Estimates, from a fitted model

# ML-estimated atomic volume [Å³]; ML-estimated bulk modulus [GPa]
RbSr₉Ir₄O₂₄: 14.3 90
orthorhombic Nd₅Sb₃ (Pnma, orthorhombic): 30 62
Er2K2Sb2Se9: 28 28
LiLu(WO4)2: 11.8 120
Li₄Sr₃Si₂N₆: 12.3 90
K₂W₃I₄O₂₀: 15.4 36
TbPdSb: 23 100
BaLi₀.₈₅Na₀.₁₅P: 26 39
K₆HgO₄: 21 35
YbGe: 23 70
Tb₃Cu₃.₈Ni₀.₂Sn₄: 20 80
TeSe₇Cl₂: 28 19
HoGaSn (P-62m): 23 69
As₂O₂(SeO₄): 12.1 77
CaNiPtO₃: 11.8 140
V₄O₁₀.₉₁F₁.₀₉: 12.7 59